Na2Cu5Si4O14 (P-1); ML-r²SCAN+U; hole mass: 10.5 m_e
amorphous La59Ga41 oxide; ML-r²SCAN+rVV10 (remark: a learned potential made the glass); density: 5.85 g/cm³
Al1 Fe2 Ni2 Si2 Zn1 (R3m); ML-r²SCAN; shear modulus: 82 GPa
Ca1 Pd1 (Cmcm), one calcium and one palladium atom with their lattice sites swapped, charge: 0; ML-r²SCAN; energy to exchange two nearby atoms: 3.02 eV